Estimates, from a fitted model

Columns: ML-estimated elastic constant C12 [GPa]; ML-estimated enthalpy of formation ΔH_f [eV atom⁻¹]; ML-estimated volume per atom [Å³]
KBaF3: 23 -3.67 20.4
Ag$_{0.595}$Rb$_{0.255}$Mn$_{0.075}$TaO$_3$: 130 -2.49 12.83
YVSe$_4$: 22 -1.21 24.3
Ca$_9$ErAl$_6$AsO$_{22}$: 77 -3.34 13.25
Eu$_{0.12}$La$_{1.88}$C$_{2.931}$ (I$\bar{4}$3d, cubic): 58 -0.33 17.09
Zr0.75Ti0.25: 72 -0.05 21.9
CdI$_{16}$: 8 -0.11 45.6
Tm3In (P63/mmc): 40 -0.39 27.3
MnCu$_3$: 110 0.00 12.66
Mg0.97Pb0.03: 24 -0.02 23.3
Ti0.82Ta0.18: 90 0.00 17.63
InAg: 62 -0.07 20.2
RbS$_{0.15}$F$_{0.85}$: 14 -2.57 25.3
LuMgIn: 28 -0.43 24.2
TmCr$_{3.96}$Mn$_{0.04}$Al$_8$: 40 -0.25 15.60
Cs2RbPdCl7: 7.9 -1.56 31.6